{"compound": "Mn5V8Cr2Ir", "space_group": "P4/mmm", "system": "neutral V vacancy, V-rich", "method": "ML-r2SCAN", "formation energy E_f [eV]": 2.45}
{"compound": "FeCrSe4", "space_group": "C2/m", "system": "neutral Fe vacancy, Fe-rich", "method": "ML-r2SCAN+rVV10", "formation energy E_f [eV]": 2.55}
{"compound": "CaMnSbF", "space_group": "P4/nmm", "system": "neutral Mn vacancy, Mn-rich", "method": "ML-r2SCAN", "formation energy E_f [eV]": 1.40}
{"compound": "Ru10Hf4Ca5", "space_group": "C2/m, monoclinic", "system": "neutral Ru vacancy defect (v_Ru), ruthenium-rich environment", "method": "ML-r2SCAN", "formation energy E_f [eV]": 0.68}
{"compound": "HgSr4S5", "space_group": "R3m, rhombohedral", "system": "neutral S vacancy defect (v_S), sulfur-rich environment", "method": "ML-r2SCAN", "formation energy E_f [eV]": 1.67}
{"compound": "C22H24CoN4O8", "space_group": "P-1, triclinic", "system": "neutral C vacancy defect (v_C), carbon-rich environment", "method": "ML-r2SCAN", "formation energy E_f [eV]": 0.46}
{"compound": "In2Ba6Se9", "space_group": "I4/m, tetragonal", "system": "neutral Se vacancy defect (v_Se), selenium-rich environment", "method": "ML-r2SCAN+rVV10", "formation energy E_f [eV]": 2.42}
{"compound": "Al8Ag8OS15", "space_group": "C2, monoclinic", "system": "neutral O vacancy defect (v_O), oxygen-rich environment", "method": "ML-r2SCAN", "formation energy E_f [eV]": 4.50}
{"compound": "SnRbCs4P3", "space_group": "P21/c, monoclinic", "system": "neutral Rb vacancy defect (v_Rb), rubidium-rich environment", "method": "ML-r2SCAN+rVV10", "formation energy E_f [eV]": 1.56}
{"compound": "Cs3GeSe3", "space_group": "C2/c, monoclinic", "system": "neutral Se vacancy defect (v_Se), selenium-rich environment", "method": "ML-r2SCAN+rVV10", "formation energy E_f [eV]": 2.06}
{"compound": "GaCrV2O6", "space_group": "R3", "system": "neutral O vacancy, O-rich", "method": "ML-r2SCAN", "formation energy E_f [eV]": 5.24}
{"compound": "TiNb3O6", "space_group": "R-3", "system": "neutral O vacancy, O-rich", "method": "ML-r2SCAN+U", "formation energy E_f [eV]": 5.95}